These notes report only estimates from a machine-learned model of what the named methods would give, not calculations or measurements. Some random noise has been added.

If ML-DFT-r2SCAN is used for Mg(0001) on W-terminated W2B(001) with H at an areal density of 10.3 nm^-2 trapped beneath the film (remark: not checked against measurements), the resulting work of separation is 1.9 J m⁻².
This section concerns HfGe2 (C49) on Si(110) with substitutional As at the interface (remark: an idealized interface), whose interfacial segregation energy (energy at the preferred interface site, taking the semiconductor interior as zero) in ML-DFT-r2SCAN is -1.0 eV.
What does ML-DFT-r2SCAN give for the segregation energy (energy change on moving the dopant from inside the semiconductor to its most stable interface site) of the As_Ge substitutional defect sitting between the MoAl5 film and the Ge(111) surface (remark: an idealized interface)? -1.7 eV.
With exchange and correlation described by ML-DFT-r2SCAN, the interfacial segregation energy for the YGa6/Si(001) heterointerface hosting the B-on-Si substitution (remark: an idealized interface) is about -0.8 eV.
